Machine-learning estimates, not calculations

Formula, Functional, Remark, Ideal work of separation [J m⁻²]
film of Gd₂BiO₂(103) on Ar(110), ML-predicted r2SCAN+rVV10, this method failed a lab check: work of separation, 0.2
film of Ag(111) on CoAl(100), ML-predicted r2SCAN+rVV10, -, 3
film of ScRh₃(100) on TmOI(001), ML-predicted r2SCAN+rVV10, this method failed a lab check: work of separation, 1.2
film of PdCu₃(111) on HoTl(110), ML-predicted r2SCAN+rVV10, -, 2.8
film of Na(111) on Be(0001), ML-predicted r2SCAN+rVV10, -, 1.2
Fm-3m ThN(100) on P42/mnm MoO2(001), ML-predicted r2SCAN+rVV10, -, 3.6
film of TbMg(111) on K₃Sb(0001), ML-predicted r2SCAN+rVV10, this method failed a lab check: work of separation, 0.8
film of HoHg(110) on Ru₂Si(100), ML-predicted r2SCAN+rVV10, -, 3.6
film of PdHg(110) on PtGe(011), ML-predicted r2SCAN+rVV10, -, 2
Pm-3m UO3(110) on P4/nmm AcOBr(001), ML-predicted r2SCAN+rVV10, -, 0.9
film of B₁₃C₂(011̄2) on Ta(110), ML-predicted r2SCAN+rVV10, -, 5.1
B-ended VB₂(0001) (aluminium diboride type) covered by K(110), ML-predicted r2SCAN+rVV10, "this method has passed no lab check, and failed one on pairs that react", 1.6
film of Cu₃Au(110) on SrTiO₃(110), ML-predicted r2SCAN+rVV10, this method failed a lab check: work of separation, 1.3
film of Os(0001) on SrAs(101̄0), ML-predicted r2SCAN+rVV10, this method failed a lab check: work of separation, 2.4
film of KMgF₃(110) on Cu₂WS₄(001), ML-predicted r2SCAN+rVV10, -, 0.2
film of Ti₃Al(0001) on SrTiO₃(110), ML-predicted r2SCAN+rVV10, this method failed a lab check: work of separation, 2.6